Machine-learning estimates, not calculations

## alpha-aluminium oxide, Cu interstitial defect next to a W dopant on an Al site
surrogate hybrid DFT (HSE06) results
remark: shallow levels aren't counted
transition level ε(0/-) measured from the VBM: 6.68 eV

## zircon-type ZrSiO$_{4}$, vanadium interstitial defect next to a Ti dopant on a Zr site
ML-estimated hybrid DFT (HSE06) results
remark: shallow levels aren't counted
transition level ε(-/2-) measured from the VBM: 6.05 eV

## zinc-blende ZnSe (space group F-43m), C on Se's site next to Ti on Zn's site
ML-hybrid DFT (HSE06) results
remark: shallow levels aren't counted
transition level ε(+/0) measured down from the CBM: 2.05 eV

## GaN (space group P63mc), I migration by the vacancy mechanism, wurtzite, on N's site, paired with a vacancy of N, charge -1
estimated hybrid DFT (HSE06) results
migration barrier: 4.57 eV

## bixbyite indium sesquioxide (space group Ia$\bar{3}$), S dopant on an O site next to a P dopant on an O site
surrogate hybrid DFT (HSE06) results
remark: shallow levels aren't counted
transition level ε(3+/+) measured down from the CBM: 1.01 eV

## germanium (Ge), substitutional Sb next to substitutional O
surrogate hybrid DFT (HSE06) results
binding energy (neutral defects, positive if bound): 1.25 eV

## gallium(III) antimonide (GaSb), Na interstitial defect next to a Sb vacancy
ML-estimated hybrid DFT (HSE06) results
binding energy (V$_{Sb}^{-}$ + Na$_{i}^{+}$ + e⁻ ⇌ (V$_{Sb}$-Na$_{i}$)$^{-}$, positive if bound): 0.93 eV

## ceria (cerium(IV) oxide), Fe interstitial defect next to a Cr interstitial defect
estimated hybrid DFT (HSE06) results
binding energy (neutral defects, positive if bound): 0.7 eV

## diamond (carbon), Li interstitial defect next to substitutional P
estimated hybrid DFT (HSE06) results
remark: shallow levels aren't counted
transition level ε(2+/0) measured from the VBM: 2.85 eV

## monoclinic HfO2 (space group P21/c), Si on Hf's site next to interstitial Ni
estimated hybrid DFT (HSE06) results
binding energy (Si$_{Hf}^{-}$ + Ni$_{i}^{0}$ ⇌ (Si$_{Hf}$-Ni$_{i}$)$^{-}$, positive if bound): 1.34 eV

## beta-Si3N4 (space group P63/m), interstitial K next to interstitial vanadium (V, which isn't a vacancy)
ML-hybrid DFT (HSE06) results
remark: shallow levels aren't counted
transition level ε(2+/+) measured from the VBM: 2.9 eV

## baddeleyite (zirconium oxide), P dopant on an O site next to a N dopant on an O site
ML-hybrid DFT (HSE06) results
remark: shallow levels aren't counted
transition level ε(6+/4+) measured from the VBM: 1.6 eV

## hafnon (hafnium orthosilicate), N interstitial defect next to a P dopant on an O site
ML-predicted hybrid DFT (HSE06) results
binding energy (P$_{O}^{5+}$ + N$_{i}^{+}$ ⇌ (P$_{O}$-N$_{i}$)$^{6+}$, positive if bound): 1.67 eV

## rhombohedral lanthanum aluminum oxide, In dopant on a La site next to a C dopant on an O site
estimated hybrid DFT (HSE06) results
binding energy (C$_{O}^{4+}$ + In$_{La}^{0}$ ⇌ (C$_{O}$-In$_{La}$)$^{4+}$, positive if bound): 1.07 eV

## rutile titania (space group P4$_{2}$/mnm), Zr dopant on a Ti site next to a Br dopant on an O site
estimated hybrid DFT (HSE06) results
remark: shallow levels aren't counted
transition level ε(3+/+) measured down from the CBM: 2.92 eV

## hexagonal La2O3 (space group P-3m1), P on La's site next to interstitial F
estimated hybrid DFT (HSE06) results
remark: shallow levels aren't counted
transition level ε(2+/+) measured from the VBM: 0.57 eV

## cadmium(II) telluride (CdTe), Sr dopant on a Cd site next to a Mo dopant on a Cd site
surrogate hybrid DFT (HSE06) results
binding energy (Mo$_{Cd}^{+}$ + Sr$_{Cd}^{0}$ ⇌ (Mo$_{Cd}$-Sr$_{Cd}$)$^{+}$, positive if bound): 0.09 eV

## CuAu-type In$_{0.5}$Ga$_{0.5}$As, Li dopant on an In site next to an Al dopant on an In site, modeled as an ordered alloy
ML-predicted hybrid DFT (HSE06) results
binding energy (Al$_{In}^{0}$ + Li$_{In}^{2-}$ ⇌ (Al$_{In}$-Li$_{In}$)$^{2-}$, positive if bound): -0.06 eV

## aluminium nitride (AlN), La dopant on an Al site next to a Ga dopant on an Al site
ML-predicted hybrid DFT (HSE06) results
remark: shallow levels aren't counted
transition level ε(+/0) measured from the VBM: 0.57 eV

## zinc(II) oxide (ZnO), Zn vacancy next to a Zr dopant on a Zn site
ML-estimated hybrid DFT (HSE06) results
binding energy (neutral defects, positive if bound): 5.47 eV

## zinc-blende GaAs (space group F-43m), F on As's site next to interstitial Na
surrogate hybrid DFT (HSE06) results
remark: shallow levels aren't counted
transition level ε(+/-) measured from the VBM: 0.91 eV

## zinc telluride (ZnTe), Na interstitial defect next to a S dopant on a Te site
surrogate hybrid DFT (HSE06) results
binding energy (Fermi energy at the valence band edge, positive if bound): 0.07 eV

## α-stannous oxide, Mg dopant on a Sn site next to a Ga dopant on a Sn site
ML-predicted hybrid DFT (HSE06) results
remark: shallow levels aren't counted
transition level ε(+/-) measured from the VBM: 0.14 eV

## 4H-carborundum, migration of the Sr$_{C}$–V$_{C}$ pair, charge state -4
surrogate DFT (r2SCAN) results
migration barrier: 4.4 eV